# Output of a DFT surrogate for known or invented materials

formula; symmetry; system; theory; remark; result
Tl3Zr/a-HfO2 gate stack; -; -; ML-r²SCAN; a learned potential made the glass; unrelaxed work of separation 1.0 J/m²
a-Sc0.62P0.25Ta0.13Ox; -; -; ML-r²SCAN; a learned potential made the glass; static dielectric constant 14
orthorhombic Sr4Sc2In3Sn2Rh3; Pmm2, #25; -; ML-r²SCAN; -; estimated band gap 0.0 eV
monoclinic C10H8N4O2; P2_1/c, #14; -; ML-r2SCAN+rVV10; -; hole mass 5 m_e
tetragonal intermetallic Hf5Hg3(411); I4/mcm, #140; -; ML-r²SCAN; -; work function 4.0 eV
amorphous aluminum silicon strontium yttrium oxynitride (Al0.43Si0.27Sr0.25Y0.05O0.852N0.439); -; -; an ML model of a learned potential; -; density 3.5 g/cm³
Dy2MoO6; P2/c; -; ML-GW (G₀W₀@r2SCAN); 4f levels left out; estimated band gap 4.2 eV
trigonal copper bismuth oxide (CuBi6O2); P-3m1, #164; -; ML-r2SCAN+D4; -; formation energy -0.4 eV per atom
cubic magnesium selenide (MgSe2); Pa-3, #205; -; ML-r²SCAN; -; mean lattice thermal conductivity with one isotope of each element at 300 K by the Boltzmann equation in r2SCAN 7 W/(m K)
trigonal PtIn2AsN; P-3m1, #164; -; ML-HSE; -; estimated band gap 0.0 eV
triclinic Ba3RaNi2Te2O12; P-1, #2; evaluated at temperature T = 300 K; ML-r2SCAN+U; -; isotopically pure lattice thermal conductivity 2.0 W/(m K)
Si/Si0.78125Ge0.21875 interface, pseudomorphic on Si0.5Ge0.5(110); -; -; ML-HSE06 with spin–orbit coupling; this method failed a lab check; electron barrier from the first layer into the second 0.1 eV
Cu2WTe4; Pban; -; ML-HSE; -; estimated band gap 0.9 eV
BaSc6Si2; C2/m; (31-1) surface; ML-r²SCAN; -; work function 3.1 eV
monoclinic Cu2ZnSnTe2O2; C2, #5; -; ML-r²SCAN; -; estimated band gap 0.0 eV
cubic Ga4As3N; P-43m, #215; -; ML-r2SCAN+rVV10; -; estimated band gap 0.0 eV